the magnesium gallium telluride MgGa2Te4 (space group I-4) (temperature: 300) was studied in ML-r²SCAN, where its mean lattice thermal conductivity with one isotope of each element at 300 K by the Boltzmann equation in r2SCAN equals 4.3 W/(m K).
Within ML-r²SCAN, LaY3Te3SeO2 (space group Pnma) is found to have a mean lattice thermal conductivity with one isotope of each element at 300 K by the Boltzmann equation in r2SCAN of 1.96 W/(m K).
WSi2N4 (space group R-3m) (evaluated at temperature T = 300 K) was studied in ML-r²SCAN, where its isotopically pure lattice thermal conductivity equals 154 W/(m K).
Within ML-r2SCAN+rVV10, the bismuth gallium sulfide BiGaS3 (space group P21/m) is found to have a mean lattice thermal conductivity with one isotope of each element at 300 K by the Boltzmann equation in r2SCAN of 2.23 W/(m K).
Ba2Ca2H4C (space group Pnma) (evaluated at temperature T = 300 K) was studied in ML-r²SCAN, where its isotopically pure lattice thermal conductivity equals 2.45 W/(m K).
Na2MgCl4 (space group P4/ncc) (at 300 K) was studied in ML-r²SCAN, where its isotopically pure lattice thermal conductivity equals 0.93 W/(m K).
Within ML-r²SCAN, the magnesium titanium beryllium nitride Mg9TiBeN8 (space group I213) is found to have a mean lattice thermal conductivity with one isotope of each element at 300 K by the Boltzmann equation in r2SCAN of 8.4 W/(m K).
Y2CuGe4O12 (space group P-1) (evaluated at temperature T = 300 K) was studied in ML-r²SCAN, where its isotopically pure lattice thermal conductivity equals 4.2 W/(m K).
SrGeTeO6 (space group P21) (evaluated at temperature T = 300 K) was studied in ML-r²SCAN, where its isotopically pure lattice thermal conductivity equals 6.7 W/(m K).
magnesium ferrite (space group C2/m) (evaluated at temperature T = 300 K) was studied in ML-r2SCAN+U, where its isotopically pure lattice thermal conductivity equals 16.3 W/(m K).
Lu2GaP3O12 (space group Pna21) (evaluated at temperature T = 300 K) was studied in ML-r²SCAN, where its isotopically pure lattice thermal conductivity equals 2.12 W/(m K).
Na2[B(OH)4]Cl (space group P4/nmm) (evaluated at temperature T = 300 K) was studied in ML-r²SCAN, where its isotopically pure lattice thermal conductivity equals 2.36 W/(m K).
intermetallic CsRbGa3 (space group I4/mmm) (evaluated at temperature T = 300 K) was studied in ML-r²SCAN, where its isotopically pure lattice thermal conductivity equals 0.65 W/(m K).
In2GaAlSiTe4 (space group P-3m1) was studied in ML-r2SCAN+rVV10, where its mean lattice thermal conductivity with one isotope of each element at 300 K by the Boltzmann equation in r2SCAN equals 7.5 W/(m K).
Within ML-r2SCAN+rVV10, the sodium mercury selenide Na4HgSe3 (space group Cc) is found to have a mean lattice thermal conductivity with one isotope of each element at 300 K by the Boltzmann equation in r2SCAN of 0.52 W/(m K).
Rb2Ca(CO3)2 (space group R-3m) was studied in ML-r²SCAN, where its mean lattice thermal conductivity with one isotope of each element at 300 K by the Boltzmann equation in r2SCAN equals 1.37 W/(m K).
Within ML-r²SCAN, the bismuth titanium selenide Bi2TiSe5 (space group Pnma) is found to have a mean lattice thermal conductivity with one isotope of each element at 300 K by the Boltzmann equation in r2SCAN of 0.79 W/(m K).
Within ML-r²SCAN, AlGeAs (space group Imm2) (evaluated at temperature T = 300 K) is found to have an isotopically pure lattice thermal conductivity of 44 W/(m K).
yttrium niobate (space group Pnc2) (evaluated at temperature T = 300 K) was studied in ML-r²SCAN, where its isotopically pure lattice thermal conductivity equals 5.5 W/(m K).
AlSiAsO6 (space group P-31c) (temperature: 300) was studied in ML-r²SCAN, where its mean lattice thermal conductivity with one isotope of each element at 300 K by the Boltzmann equation in r2SCAN equals 35 W/(m K).
Cs2S3 (space group Cmc21) (at 300 K) was studied in ML-r2SCAN+rVV10, where its isotopically pure lattice thermal conductivity equals 0.62 W/(m K).
Within ML-r²SCAN, Y12In4Se21S3 (space group P3m1) (temperature: 300) is found to have a mean lattice thermal conductivity with one isotope of each element at 300 K by the Boltzmann equation in r2SCAN of 1.77 W/(m K).
Be4Te3S (space group P-43m) (temperature: 300) was studied in ML-r2SCAN+rVV10, where its mean lattice thermal conductivity with one isotope of each element at 300 K by the Boltzmann equation in r2SCAN equals 52 W/(m K).
Within ML-r²SCAN, the strontium calcium palladium oxide SrCa6Pd3O12 (space group P2/c) (evaluated at temperature T = 300 K) is found to have an isotopically pure lattice thermal conductivity of 3.3 W/(m K).
Within ML-r2SCAN+rVV10, CsHfTlSn9O17 (space group P1) (temperature: 300) is found to have a mean lattice thermal conductivity with one isotope of each element at 300 K by the Boltzmann equation in r2SCAN of 1.65 W/(m K).
Within ML-r²SCAN, Ba3ZnGd5O10(PO4) (space group Pmn21) (evaluated at temperature T = 300 K) is found to have an isotopically pure lattice thermal conductivity of 1.24 W/(m K).
intermetallic RbMg2TlBi2 (space group P-1) (temperature: 300) was studied in ML-r2SCAN+rVV10, where its mean lattice thermal conductivity with one isotope of each element at 300 K by the Boltzmann equation in r2SCAN equals 0.61 W/(m K).
chromium antimonate (space group I-4m2) (evaluated at temperature T = 300 K) was studied in ML-r2SCAN+U, where its isotopically pure lattice thermal conductivity equals 31.7 W/(m K).
Within ML-r2SCAN+rVV10, CsAl2Cd4SbP4 (space group P4/mmm) is found to have a mean lattice thermal conductivity with one isotope of each element at 300 K by the Boltzmann equation in r2SCAN of 1.91 W/(m K).
Within ML-r²SCAN, CaGd2VSiAsO11 (space group Pm) (evaluated at temperature T = 300 K) is found to have an isotopically pure lattice thermal conductivity of 3.02 W/(m K).
the iron chromium rhodium oxide FeCrRhO4 (space group Imma) (evaluated at temperature T = 300 K) was studied in ML-r²SCAN, where its isotopically pure lattice thermal conductivity equals 35 W/(m K).
Within ML-r²SCAN, BeAl2ZnSe2S2 (space group Pna21) (evaluated at temperature T = 300 K) is found to have an isotopically pure lattice thermal conductivity of 13.6 W/(m K).